Estimates, from a fitted model

# ML-estimated highest optical phonon frequency [cm⁻¹]; ML-estimated Vickers hardness [GPa]
Sc2Sn2O7 | 790 14.3
Eu3S(BrO2)3 | 850 3.71
CsNa2P3O9 (P-1, No. 2) | 1200 2.62
MgMoO6Pr2 | 700 9.4
Mg4Al5C4N5 | 970 10.9
Pa-3 RuS1.755Te0.195 | 440 15.7
CoDy2MgO6 | 690 12.4
PrZn2In2 | 190 2.51
Eu(NaO)3 | 500 3.76
Zn3Ge2Te6 | 250 1.71
AlMn2SbO6 | 750 10.2
GeTeAu | 190 3.33
ZrPO4 | 1100 12.0
As2P4O11 | 1300 3.82
La5O7 | 420 5.0
Eu3B11 | 1100 19.5